Output of a DFT surrogate for possibly hypothetical materials (not simulated directly)

ML-r²SCAN predicts that BeSiB2N4 (Pc, #7) (remark: without LO-TO splitting) has a highest zone-center phonon of 1067 cm⁻¹.

ML-r²SCAN+rVV10 predicts that CuAu(101) on BN(0001) (layered boron nitride structure) (remark: this method failed a lab check) has a work of separation of 0.45 J/m².

ML-HSE gives Sc2Zr4O11 (C2/c, #15) a predicted band gap of 5.43 eV.

ML-r²SCAN+rVV10 gives Fr2TcBr6 (Fm-3m) a hole mass of 3.12 m_e.

ML-r²SCAN+rVV10 with HSE06 band edges predicts that trigonal PtS2(0001)/orthorhombic BaCu4S3(011) has a valence offset (film less substrate) of -0.40 eV.

ML-r²SCAN gives AlPb deposited on a-HfO2 (remark: a learned potential made the glass) a unrelaxed work of separation of 1.13 J/m².

ML-r²SCAN+rVV10 gives amorphous Ge96Al4 oxide (remark: a learned potential made the glass) a density of 3.57 g/cm³.

ML-r²SCAN+rVV10 gives CsIn3Cl8 (P-3m1, #164) (remark: without LO-TO splitting) a highest zone-center phonon of 331 cm⁻¹.

ML-HSE predicts that BaSr7Tc8O24 (R3m, #160) has an electronic permittivity of 6.36.

ML-HSE06, on the structure from r²SCAN+U gives TlGdW2O8 (C2/c, #15) an electronic permittivity of 4.50.

ML-r²SCAN gives a-SiLaAlON (25.9 at.% Si, 11.3 at.% La, 3.2 at.% Al, 31.6 at.% O and 28 at.% N) (remark: a learned potential made the glass) a static dielectric constant of 13.0.

ML-r²SCAN predicts that AlGe2As (Pmm2) (remark: without LO-TO splitting) has a highest zone-center phonon of 375 cm⁻¹.

ML-r²SCAN+rVV10 with HSE06 band edges predicts that Pnma MoGe2(001) on Pbam Ca2SnO4(010) (remark: this method failed a lab check) has an electron barrier of 0.96 eV.

ML-r²SCAN+rVV10 predicts that amorphous Si64Ca20Na16 oxynitride with 47% N (remark: a learned potential made the glass) has a density of 2.79 g/cm³.

ML-r²SCAN gives Nb2Al18Co4Ni3Rh9 (Fmmm) a plasma frequency of 3.20 eV.

ML-r²SCAN+rVV10 predicts that hexagonal Zr3Al3C5(0001) grown on orthorhombic Zn2PN3(100) (remark: this method failed a lab check) has a work of separation of 2.22 J/m².

ML-HSE06 on a learned potential's paths gives Te migration by the interstitial mechanism in LiSr4BiTe3 (Pnma) (path: the easiest) a migration barrier of 0.39 eV.

ML-r²SCAN+U predicts that HfNbCuB3O10 (Imm2, #44) has an electron effective mass of 13.8 electron masses.

ML-r²SCAN+rVV10 gives Cu(111) on CaZrO3(001) (orthorhombic perovskite structure) (remark: this method failed a lab check) a work of separation of 1.10 J/m².

ML-r²SCAN predicts that Ca2FeN2(2 0 -1) surface (C2/m, #12) has a surface energy of 0.79 J/m².

ML-r²SCAN gives NaTaTeO6(20-21) surface (P-31c, #163) (from the bulk band edges) an ionization energy of 7.76 eV.

ML-r²SCAN gives Al4Ge3Mo4P (P-1, #2) a bulk modulus of 170 GPa.

ML-r²SCAN+rVV10 predicts that orthorhombic Ag2BaSnS4(010) grown on trigonal La2O3(01-11) (remark: this method failed a lab check) has a work of separation of 0.60 J/m².

ML-r²SCAN predicts that Be2Zn15InIrO18 (P-1, #2) has a bulk modulus of 147 GPa.